Estimates for ideal, clean interfaces

With estimated r2SCAN+rVV10, we obtain for a film of hexagonal Cd (0001) on orthorhombic ZnSb (001) (remark: this method failed a lab check: work of separation) a work of separation per unit area of 0.64 J/m².
Calculations on a film of cubic BP (111)B on cubic GaN (111)A with estimated r2SCAN+rVV10 yield a work of separation per unit area of 4.86 J/m².
Calculations on a film of cubic TaC (100) on cubic LuRh2 (100) with estimated r2SCAN+rVV10 yield a work of separation per unit area of 3.3 J/m².
Calculations on R-3m CaCN2(01-12) on Pm-3m KHgF3(110) with estimated r2SCAN+rVV10 yield a work of separation per unit area of 1.11 J/m².
With estimated r2SCAN+rVV10, we obtain for a film of cubic Ta (110) on cubic HfPdSn (100) (remark: this method failed a lab check: work of separation) a work of separation per unit area of 3.08 J/m².
Calculations on a film of tetragonal Zr2Ni (211) on cubic HfRu (100) with estimated r2SCAN+rVV10 yield a work of separation per unit area of 5.16 J/m².
Calculations on a film of TaN (10-10) [P-6m2] on cubic CuAu3 (100) with estimated r2SCAN+rVV10 yield a work of separation per unit area of 1.82 J/m².
With estimated r2SCAN+rVV10, we obtain for a film of cubic Li (111) on tetragonal MoO2 (100) a work of separation per unit area of 2.48 J/m².
With estimated r2SCAN+rVV10, we obtain for Pm-3m TbMg(100) on P63/mmc Zn(10-10) a work of separation per unit area of 2.31 J/m².
Calculations on a film of rhombohedral MgCO3 (10-14) on tetragonal Na2HgO2 (001) with estimated r2SCAN+rVV10 yield a work of separation per unit area of 0.31 J/m².
With estimated r2SCAN+rVV10, we obtain for a film of cubic FeCo (110) on rhombohedral RbTmS2 (10-14) (remark: this method failed a lab check: work of separation) a work of separation per unit area of 1.66 J/m².
Calculations on a film of hexagonal NbB2 (10-11) on rhombohedral NdAlO3 (11-20) with estimated r2SCAN+rVV10 (remark: this method failed a lab check: work of separation) yield a work of separation per unit area of 1.51 J/m².
Calculations on a film of cubic Sc3InN (111) on SiC (111)B [F-43m] with estimated r2SCAN+rVV10 (remark: this method failed a lab check: work of separation) yield a work of separation per unit area of 4.47 J/m².
With estimated r2SCAN+rVV10, we obtain for a film of orthorhombic CuTe (001) on hexagonal Cr2AlC (0001) a work of separation per unit area of 2.18 J/m².
With estimated r2SCAN+rVV10, we obtain for a film of tetragonal AlInAs2 (100) [zincblende (110)] on tetragonal AlInP2 (112) [zincblende (110)] a work of separation per unit area of 1.96 J/m².
Calculations on a film of hexagonal BaAgP (0001) on trigonal TiS2 (0001) with estimated r2SCAN+rVV10 yield a work of separation per unit area of 0.93 J/m².
Calculations on a film of hexagonal TiB2 (10-11) on trigonal SrMg2Bi2 (0001) with estimated r2SCAN+rVV10 (remark: this method failed a lab check: work of separation) yield a work of separation per unit area of 1.49 J/m².
With estimated r2SCAN+rVV10, we obtain for a film of cubic PdCu3 (100) on rhombohedral NaErS2 (10-14) (remark: this method failed a lab check: work of separation) a work of separation per unit area of 1.34 J/m².
Calculations on Fm-3m ZrC(100) on P21/c ZrO2(11-1) with estimated r2SCAN+rVV10 (remark: this method failed a lab check: work of separation) yield a work of separation per unit area of 1.32 J/m².
Calculations on a film of hexagonal NiSb (0001) on tetragonal RuO2 (101) with estimated r2SCAN+rVV10 yield a work of separation per unit area of 2.34 J/m².
With estimated r2SCAN+rVV10, we obtain for a TiAl (101) coating on rutile-type GeO2 (100) (remark: this method failed a lab check: a work of adhesion's change between two substrates) an interface separation energy of 3.54 J/m².
Calculations on a film of cubic LaSn3 (100) on cubic LaSb (100) with estimated r2SCAN+rVV10 yield a work of separation per unit area of 1.41 J/m².
Calculations on P63/mmc Nb2GaC(0001) on R-3m KLaO2(0001) with estimated r2SCAN+rVV10 (remark: this method failed a lab check: work of separation) yield a work of separation per unit area of 0.41 J/m².
Calculations on a film of orthorhombic Cs2P3 (111) on trigonal SrMg2As2 (10-11) with estimated r2SCAN+rVV10 yield a work of separation per unit area of 0.37 J/m².
Calculations on Fm-3m Cu(100) on Fd-3m MgAl2O4(100) with estimated r2SCAN+rVV10 (remark: this method failed a lab check: work of separation) yield a work of separation per unit area of 1.4 J/m².
Calculations on Fm-3m Rb2PbCl6(110) on Cmcm Gd3NbO7(100) with estimated r2SCAN+rVV10 yield a work of separation per unit area of 1.69 J/m².
Calculations on a film of trigonal TiTe2 (0001) on orthorhombic Nb2B3 (010) with estimated r2SCAN+rVV10 yield a work of separation per unit area of 1.92 J/m².
Calculations on a film of tetragonal FePd (001) on tetragonal FePt (001) with estimated r2SCAN+rVV10 yield a work of separation per unit area of 6.07 J/m².
With estimated r2SCAN+rVV10, we obtain for a Hf (0001) coating on NaF (110) (remark: this method failed a lab check: a work of adhesion's change between two substrates) an interface separation energy of 0.93 J/m².
Calculations on a film of cubic Ge (111) on cubic LiBr (110) with estimated r2SCAN+rVV10 yield a work of separation per unit area of 0.46 J/m².
Calculations on a film of cubic NiSi2 (110) on hexagonal YSi2 (11-20) with estimated r2SCAN+rVV10 yield a work of separation per unit area of 1.45 J/m².
With estimated r2SCAN+rVV10, we obtain for a film of tetragonal Sn (100) on cubic BaNbO3 (111) a work of separation per unit area of 2.22 J/m².